Learned estimates of DFT results for known or invented materials.

Au₃Cu contact on Si(111) by ML-r²SCAN with HSE06 band edges (remark: this method failed a lab check) -> barrier height Φ_Bn 0.74 eV